ML estimates for possibly hypothetical materials:

Calculations on LiPb(11$\bar{2}$0) on a ThP(100) substrate with ML-r2SCAN+rVV10 (remark: this method failed a lab check) yield an ideal work of separation (W$_{sep}$) of 1.01 J/m^2.
With ML-r2SCAN+rVV10, we obtain for WC(11$\bar{2}$0) on a hexagonal GaN(11$\bar{2}$0) substrate (remark: this method failed a lab check) an ideal work of separation (W$_{sep}$) of 2.79 J/m^2.
With ML-r2SCAN+rVV10, we obtain for P63/mmc Tc(0001) on P6/mmm TaB2(0001) (remark: this method failed a lab check) an ideal work of separation (W$_{sep}$) of 5.88 J/m^2.
With ML-r2SCAN+rVV10, we obtain for ZnTe(100) on a Lu$_2$Si$_2$O$_7$(110) substrate, coincidence cell 2 (remark: this method failed a lab check) an ideal work of separation (W$_{sep}$) of 0.53 J/m^2.
With ML-r2SCAN+rVV10, we obtain for Cu$_2$SiSe$_3$(010) on a La$_2$Zr$_2$O$_7$(110) substrate (remark: this method failed a lab check) an ideal work of separation (W$_{sep}$) of 0.89 J/m^2.
Calculations on Pa(101) on a BP(110) substrate with ML-r2SCAN+rVV10 (remark: this method failed a lab check) yield an ideal work of separation (W$_{sep}$) of 3.20 J/m^2.
With ML-r2SCAN+rVV10, we obtain for InGaAs$_2$(100) [zincblende (110)] on a ScNbO$_4$(010) substrate (remark: this method failed a lab check) an ideal work of separation (W$_{sep}$) of 0.48 J/m^2.
Calculations on Fd-3m LiGa(110) on Fm-3m Au(111) with ML-r2SCAN+rVV10 (remark: this method failed a lab check) yield an ideal work of separation (W$_{sep}$) of 2.18 J/m^2.
Calculations on P-3m1 Ta2C(0001) on I4/mcm BaTe2(101) with ML-r2SCAN+rVV10 (remark: this method failed a lab check) yield an ideal work of separation (W$_{sep}$) of 2.66 J/m^2.
With ML-r2SCAN+rVV10, we obtain for P4/mcc TaTe4(100) on Pnma SrCO3(100) (remark: this method failed a lab check) an ideal work of separation (W$_{sep}$) of 0.28 J/m^2.
With ML-r2SCAN+rVV10, we obtain for R-3c Al2O3(01-12) on P63/mmc MoSe2(0001), fit 2 (remark: this method failed a lab check) an ideal work of separation (W$_{sep}$) of 0.44 J/m^2.
Calculations on SrWO$_4$(001) on a Ba$_5$Ta$_4$O$_{15}$(0001) substrate with ML-r2SCAN+rVV10 (remark: this method failed a lab check) yield an ideal work of separation (W$_{sep}$) of 0.67 J/m^2.
With ML-r2SCAN+rVV10, we obtain for R-3c TeO3(11-20) on Pnna GeAsSe(001) (remark: this method failed a lab check) an ideal work of separation (W$_{sep}$) of 0.92 J/m^2.
Calculations on Rb$_2$PtC$_2$(10$\bar{1}$0) on a ZrAl$_3$(001) substrate with ML-r2SCAN+rVV10 (remark: this method failed a lab check) yield an ideal work of separation (W$_{sep}$) of 0.45 J/m^2.
Calculations on YSb(100) on an InP(110) substrate with ML-r2SCAN+rVV10 (remark: this method failed a lab check) yield an ideal work of separation (W$_{sep}$) of 0.64 J/m^2.
Calculations on MoP(10$\bar{1}$1) on a Ti$_2$C(100) substrate with ML-r2SCAN+rVV10 (remark: this method failed a lab check) yield an ideal work of separation (W$_{sep}$) of 3.96 J/m^2.
With ML-r2SCAN+rVV10, we obtain for cubic HfO$_2$(111) on a Ta$_3$I$_7$(001) substrate (remark: this method failed a lab check) an ideal work of separation (W$_{sep}$) of 0.19 J/m^2.
With ML-r2SCAN+rVV10, we obtain for I41/a ZrGeO4(001) on P63/mmc MoSe2(0001), fit 2 (remark: this method failed a lab check) an ideal work of separation (W$_{sep}$) of 0.35 J/m^2.
With ML-r2SCAN+rVV10, we obtain for SrPd$_2$(111) on a TlCl(110) substrate (remark: this method failed a lab check) an ideal work of separation (W$_{sep}$) of 1.22 J/m^2.
Calculations on K$_2$SnCl$_6$(110) on an Ir$_2$Si(001) substrate with ML-r2SCAN+rVV10 (remark: this method failed a lab check) yield an ideal work of separation (W$_{sep}$) of 0.76 J/m^2.
Calculations on Dy$_2$O$_2$Te(103) on an Ag$_5$SbS$_4$(110) substrate with ML-r2SCAN+rVV10 (remark: this method failed a lab check) yield an ideal work of separation (W$_{sep}$) of 0.77 J/m^2.
With ML-r2SCAN+rVV10, we obtain for P21/m Pt6Si5(001) on I4/mmm VNi3(112) (remark: this method failed a lab check) an ideal work of separation (W$_{sep}$) of 4.24 J/m^2.
With ML-r2SCAN+rVV10, we obtain for P63mc AlN(11-20) on R-3 MgTiO3(0001) (remark: this method failed a lab check) an ideal work of separation (W$_{sep}$) of 1.74 J/m^2.
With ML-r2SCAN+rVV10, we obtain for Mo(100) on a CdP$_2$(100) substrate (remark: this method failed a lab check) an ideal work of separation (W$_{sep}$) of 2.83 J/m^2.